Rough figures, taken from calculations and perturbed at random.

Turning to a defect pair of Si-site B and Si-site C in zinc-blende SiGe (F$\bar{4}$3m, an ordered alloy) (remark: B_Si–C_Si(-1) can rearrange into a lower defect; B_Si(-1) can rearrange into a lower defect; C_Si(0) can rearrange into a lower defect), the approximate hybrid DFT (HSE06) complex binding energy (neutral pair from neutral constituents, energy released on pairing) amounts to about -0.2 eV.
The approximate hybrid DFT (HSE06) prediction for the complex binding energy (neutral pair from neutral constituents, energy released on pairing) of a defect pair of Ga-site Fe and Ga-site Ge in hexagonal GaN is 1.13 eV.
The approximate hybrid DFT (HSE06) functional places the complex binding energy (neutral pair from neutral constituents, energy released on pairing) for a defect pair of Ga-site B and a N-site vacancy in wurtzite GaN (P6$_{3}$mc) at about 1.01 eV.
Question: For a defect pair of C-site B and C-site N in 4H-SiC (P6$_{3}$mc), what is the complex binding energy (neutral pair from neutral constituents, energy released on pairing) in approximate hybrid DFT (HSE06)? Answer: 2.73 eV.
The predicted complex binding energy (neutral pair from neutral constituents, energy released on pairing) for a defect pair of Ga-site C and Ga-site Mg in wurtzite GaN, using approximate hybrid DFT (HSE06), is 3.6 eV.
The predicted complex binding energy (neutral pair from neutral constituents, energy released on pairing) for a defect pair of In-site Mg and a F interstitial defect in c-In$_{2}$O$_{3}$ (remark: Mg_In–F_i(0) can rearrange into a lower defect; Mg_In–F_i can rearrange into a lower defect; F_i can rearrange into a lower defect), using approximate hybrid DFT (HSE06), is -0.12 eV.
We consider a defect pair of Si-site Ga and a F interstitial defect in zinc-blende SiGe (F$\bar{4}$3m, an ordered alloy) (remark: Ga_Si–F_i(0) can rearrange into a lower defect; Ga_Si–F_i can rearrange into a lower defect; F_i can rearrange into a lower defect), for which the approximate hybrid DFT (HSE06) complex binding energy (neutral pair from neutral constituents, energy released on pairing) is 1.09 eV.
The approximate hybrid DFT (HSE06) number for the complex binding energy (neutral pair from neutral constituents, energy released on pairing) of a defect pair of Si-site Ge and O-site N in quartz (SiO$_{2}$) (P3$_{2}$21) is about 0.4 eV.
With exchange and correlation described by approximate hybrid DFT (HSE06), the complex binding energy (neutral pair from neutral constituents, energy released on pairing) for Be on Si's site next to Cl on C's site in 4H-SiC (P63mc) is about 6.93 eV.
The approximate hybrid DFT (HSE06) complex binding energy (neutral pair from neutral constituents, energy released on pairing) for a defect pair of S-site C and W-site Re in 2H-WS$_{2}$ (P6$_{3}$/mmc) (remark: the donor level of Re_W is probably too deep) is 1.37 eV.
The approximate hybrid DFT (HSE06) value of the complex binding energy (neutral pair from neutral constituents, energy released on pairing) for a defect pair of Ti-site Mg and Ti-site Y in anatase TiO$_{2}$ (I4$_{1}$/amd) (remark: the host may rearrange around Mg_Ti–Y_Ti(0)) is 1.2 eV.
Applied to F on O's site next to a vacancy of Hf in HfSiO4 (I41/amd), approximate hybrid DFT (HSE06) gives the complex binding energy (neutral pair from neutral constituents, energy released on pairing) as 5.94 eV.
The approximate hybrid DFT (HSE06) data give the complex binding energy (neutral pair from neutral constituents, energy released on pairing) for a defect pair of Ga-site Fe and a H interstitial defect in wurtzite GaN as 1.7 eV.
According to approximate hybrid DFT (HSE06), the complex binding energy (neutral pair from neutral constituents, energy released on pairing) for Sc on Hf's site next to interstitial H in HfO2 (Pca21) equals 5.1 eV.
The short answer is that the approximate hybrid DFT (HSE06) complex binding energy (neutral pair from neutral constituents, energy released on pairing) for a defect pair of Si-site B and Si-site Mg in β-Si$_{3}$N$_{4}$ is about 0.76 eV.
With exchange and correlation described by approximate hybrid DFT (HSE06), the complex binding energy (neutral pair from neutral constituents, energy released on pairing) for Ga on Al's site next to Y on Al's site in wurtzite AlN (P63mc) is about 0.02 eV.
